Output of a DFT surrogate for real and hypothetical materials (not calculations).

Pd-Li-Zr compound Pd₃Li₄Zr₄ (Immm) | ML-r2SCAN meta-GGA | product of resistivity and mean free path: 16.8 ×10⁻¹⁶ Ω m²
scandium titanium oxide (ScTi₈O₆) (Cmmm) | ML-r2SCAN meta-GGA | density of states at the Fermi level: 0.348 per eV per atom
C₁₆H₁₄FeP₆S₄ (P1̄) | ML-r2SCAN+rVV10 and HSE06 | birefringence Δn: 0.293
Pd-Pt-In compound Pd₃Pt₂In (Cmmm) | ML-r2SCAN meta-GGA | ε_2^inter(1 eV): 45.4